{"compound": "PdTe2 contact to monolayer WSSe (S side down)", "method": "ML-r2SCAN+rVV10 with HSE06 band edges", "remark": "this method failed a lab check", "electron barrier height [eV]": 0.77}
{"compound": "Ru solute in Co at 800 K", "method": "ML-DFT-r2SCAN", "GB segregation free energy [eV]": -0.23}
{"compound": "amorphous Al93Ta7 oxide", "method": "ML-DFT-r2SCAN", "remark": "a learned potential made the glass", "predicted band gap including tail states [eV]": 4.07}
{"compound": "Cr2Mn3Si3", "space_group": "P6_3/mcm", "method": "ML-DFT-r2SCAN", "remark": "without LO-TO splitting", "highest-frequency Γ mode without LO–TO splitting [1/cm]": 448}
{"compound": "GaScLa2O6", "space_group": "P2_1/c", "system": "O-site vacancy (V_O), in the growth that favours it most", "method": "ML-r2SCAN with HSE06 band edges", "remark": "further charges may be stable", "formation energy with the Fermi level at midgap [eV]": 1.46}
{"compound": "MnMo2B2", "space_group": "Immm", "method": "ML-DFT-r2SCAN", "plasma frequency [eV]": 3.79}
{"compound": "Gd4Ba3O9(0001) surface", "space_group": "R32", "system": "from the bulk band edges", "method": "ML-DFT-r2SCAN", "VBM depth below vacuum [eV]": 2.07}
{"compound": "amorphous Al0.6Y0.4O1.5 on Si", "method": "ML-r2SCAN with hybrid band edges", "remark": "a learned potential made the glass; this method failed a lab check", "electron barrier height [eV]": 1.70}
{"compound": "BaOZn2B", "space_group": "Imm2", "method": "ML-DFT-r2SCAN", "plasma frequency [eV]": 3.92}
{"compound": "Pnma NiGe(011)/Pnma Cr3C(001) interface", "method": "ML-r2SCAN+rVV10", "remark": "this method failed a lab check", "W_sep [J m⁻²]": 4.08}
{"compound": "Y3TiSi3S3O6", "space_group": "P1", "system": "at 300 K", "method": "ML-DFT-r2SCAN", "isotopically pure κ_ph [W/(m K)]": 3.5}
{"compound": "Ge0.78125Si0.21875–Hg0.25Zn0.5Cd0.25S heterointerface, strained to GaAs (110)", "method": "ML-HSE06 with spin–orbit coupling", "remark": "this method failed a lab check", "barrier height for holes going from Si0.21875Ge0.78125 to Hg0.25Zn0.5Cd0.25S [eV]": 1.65}
{"compound": "MgRhS", "space_group": "Pca2_1", "method": "ML-DFT-r2SCAN", "bulk modulus B_0 [GPa]": 115}
{"compound": "MgPd2Au8", "space_group": "Immm", "method": "ML-DFT-r2SCAN", "formation energy per atom [eV atom⁻¹]": -0.20}
{"compound": "PdCsTe", "space_group": "C2/m", "method": "ML-DFT-r2SCAN", "plasma frequency [eV]": 2.83}
{"compound": "Fe2VRb6As6", "space_group": "R-3m", "method": "ML-r2SCAN+rVV10", "predicted energy gap [eV]": 0.00}